Values estimated by a neural network for materials that may not exist (not first-principles results)

[ML-r²SCAN] ZnSiN2 (I-42d), (110) surface: ionization energy = 6.07 eV
[ML-r2SCAN+rVV10 with HSE06 band edges] triclinic HZO(101) [baddeleyite (-101)]/orthorhombic perovskite barium titanate (010) heterojunction: valence offset (film less substrate) = 0.01 eV
[ML-r2SCAN+rVV10 with HSE06 band edges] sodium(110) deposited on monoclinic tungsten trioxide-type tungsten trioxide (001): electron barrier = 0.02 eV
[ML-r2SCAN with hybrid band edges] Hf0.6Y0.4O1.8 in contact with single-layer tungsten diselenide (remark: a learned potential made the glass; this method failed a lab check): electron barrier = 2.14 eV
[ML-r²SCAN] tetragonal Au2ZrSn (No. 123): bulk modulus = 125 GPa
[ML-r2SCAN+rVV10] amorphous (ZrO2)0.54(TeO2)0.46 (remark: a learned potential made the glass): density = 5.31 g/cm³
[ML-HSE06 on a learned potential's paths] cubic Ba2ScNbO6 (No. 225), vacancy-mediated Ba self-diffusion, ion charge: 2, path: the easiest: migration barrier = 4.47 eV
[ML-r²SCAN] orthorhombic PrRu2SiC (No. 63): formation energy = -0.60 eV/atom
[ML-DD-RSH-CAM] monoclinic Ba2Sc2(B2O5)(BO3)2 (No. 15), N_O (remark: further charges may be stable): transition level above valence band (+1/0) = 1.84 eV
[ML-r²SCAN] amorphous SiO2/HfO2 with a mixed-oxide dipole layer (75% Pr, 25% Pm) (remark: a learned potential made the glass; this method failed a lab check; the HfO2 is largely crystalline): threshold shift = -0.602 V
[ML-r2SCAN+rVV10] amorphous (SiO2)0.476(ZrO2)0.443(K2O)0.049(Y2O3)0.032 (remark: a learned potential made the glass): density = 3.75 g/cm³
[ML-r2SCAN+rVV10] strontium(001) deposited on calcite-type calcium carbonate (10−14) (remark: this method failed a lab check): work of separation = 0.57 J/m²
[ML-r2SCAN+rVV10] orthorhombic Rb2Te (No. 62) (remark: without LO-TO splitting): highest zone-center phonon frequency = 112 cm-1
[ML-HSE06] monoclinic CuScAlO4 (No. 13): predicted band gap = 3.26 eV
[ML-HSE06] monoclinic RaNb3PO11 (No. 14): predicted band gap = 4.21 eV
[ML-r2SCAN+rVV10] monoclinic Cs4Zn2SnGeS8 (No. 6): mean lattice thermal conductivity with one isotope of each element at 300 K by the Boltzmann equation in r2SCAN = 0.49 W/(m K)
[ML-HSE06 on a learned potential's paths] monoclinic Cu2Cd2O5 (No. 15), vacancy-mediated Cd self-diffusion, ion charge: 2, path: the easiest: migration barrier = 1.05 eV
[ML-r²SCAN] monoclinic Ba7As2N2 (No. 12): formation energy = -0.88 eV/atom
[ML-r2SCAN+rVV10] nickel(111) deposited on Mo-terminated CuAl2-type dimolybdenum boride (001) (remark: this method failed a lab check): work of separation = 5.18 J/m²
[ML-r2SCAN+rVV10] Ba2BeAsN (Imma), (001) surface, from the bulk band edges: ionization energy = 1.90 eV
[ML-r²SCAN] triclinic Rb2HPO4·H2O (No. 2): hole mass = 22.4 m_e
[ML-r²SCAN] monoclinic Ca2GeO4 (No. 14) (remark: without LO-TO splitting): highest zone-center phonon frequency = 812 cm-1
[ML-r2SCAN with HSE06's shift] amorphous Ti18Ge15Se55S12 (at.%) (remark: a learned potential made the glass; this method failed a lab check): predicted Tauc gap = 1.62 eV
[ML-r2SCAN+rVV10] B1 CrC: bulk modulus = 274 GPa